Estimates from a network trained on simulations (not simulated directly):

| crystal | space group | theory | predicted E$_{gap}$ [eV] |
|---|---|---|---|
| Li2 Mg1 O4 Ti1 | P2/m | ML-HSE06 | 4.06 |
| Hf1 Na1 O4 Rh1 | Imma | ML-HSE06 | 3.29 |
| Ba3 O9 Zn2 | R$\bar{3}$c | ML-HSE06 | 3.78 |
| C$_{6}$H$_{8}$Br$_{2}$N$_{2}$Pt | P2/c | ML-HSE06 | 3.17 |
| Ag2 As2 Se6 Sn1 | P$\bar{1}$ | ML-HSE06 | 0.92 |
| Ge1 H2 S3 | Imm2 | ML-HSE06 | 2.24 |
| K6SrSi4O12 | C2/m | ML-HSE06 | 5.77 |
| Mg1 N2 Ti1 | P2/c | ML-HSE06 | 1.40 |
| Ca1 Li3 Lu1 N4 Si1 | P2$_{1}$/m | ML-HSE06 | 3.24 |
| Rb2 Sn4 Tl1 Y1 | Cc | ML-HSE06 | 0.59 |
| As1 Sb1 Sr2 Zn1 | P4/mmm | ML-HSE06 | 0.00 |
| Cd3 Cs3 Mg3 P19 | Pc | ML-HSE06 | 2.31 |